Q: What does ML-HSE06 + SOC give for In0.0625Al0.9375P/In0.0625Al0.9375As on Al0.5625Ga0.4375As(001) (remark: this method failed a lab check)?
A: The conduction band lineup (In$_{0.0625}$Al$_{0.9375}$As measured from In$_{0.0625}$Al$_{0.9375}$P) is 0.42 eV.

Q: What does ML-HSE06 + SOC give for Ge/ZnSe$_{1-x}$Te$_x$ (x = 0.1875) on a (001) Si substrate (remark: this method failed a lab check)?
A: The conduction band lineup (ZnSe$_{0.8125}$Te$_{0.1875}$ measured from Ge) is 0.00 eV.

Task: estimate the ML-HSE06 + SOC result for AlAs$_{0.3125}$P$_{0.5}$Sb$_{0.1875}$/Si$_{1-x}$Ge$_x$ (x = 0.03125) on a (001) Si$_{0.6875}$Ge$_{0.3125}$ substrate (remark: this method failed a lab check).
Answer: conduction band lineup (Si$_{0.96875}$Ge$_{0.03125}$ measured from AlAs$_{0.3125}$P$_{0.5}$Sb$_{0.1875}$) -0.21 eV

Task: estimate the ML-HSE06 + SOC result for In$_{0.0625}$Al$_{0.3125}$Ga$_{0.625}$P/In$_{0.125}$Ga$_{0.875}$As$_{0.625}$P$_{0.375}$ on a (110) Ge substrate (remark: this method failed a lab check).
Answer: conduction band lineup (In$_{0.125}$Ga$_{0.875}$As$_{0.625}$P$_{0.375}$ measured from In$_{0.0625}$Al$_{0.3125}$Ga$_{0.625}$P) -0.11 eV